Surrogate-model predictions

- α-aluminum oxide, Te_O–Ti_Al complex: surrogate HSE (remark: shallow levels aren't counted) trap depth E_c − E_t (0/1+) 3.78 eV
- ordered Hf0.5Zr0.5O2 (#7), C_Zr–Li_i complex, ordered mixed crystal: surrogate HSE (remark: shallow levels aren't counted) trap depth E_c − E_t (5−/4−) 0.36 eV
- w-aluminum nitride, Nb_Al–Ti_Al complex: surrogate HSE (remark: shallow levels aren't counted) trap depth E_c − E_t (2−/1−) 0.03 eV
- hexagonal La2O3 (P-3m1), Al on La's site next to Cl on O's site: estimated HSE (remark: shallow levels aren't counted) trap depth E_c − E_t (0/1+) 0.46 eV
- monoclinic HfO2 (P21/c), C on Hf's site next to Nb on Hf's site: surrogate HSE (remark: shallow levels aren't counted) trap depth E_c − E_t (3+/4+) 5.62 eV
- baddeleyite (zirconium dioxide), C_Zr–Na_i complex: surrogate HSE (remark: shallow levels aren't counted) trap depth E_c − E_t (2+/3+) 4.97 eV
- tetragonal germania, Mg_Ge–N_O complex: ML-HSE (remark: shallow levels aren't counted) trap depth E_c − E_t (2+/3+) 2.79 eV
- 4H-silicon carbide, F_C–Ga_C complex: ML-HSE (remark: shallow levels aren't counted) trap depth E_c − E_t (1+/2+) 1.83 eV
- zincite (zinc oxide), C_i–Fe_i complex: ML-predicted HSE (remark: shallow levels aren't counted) trap depth E_c − E_t (1+/2+) 0.99 eV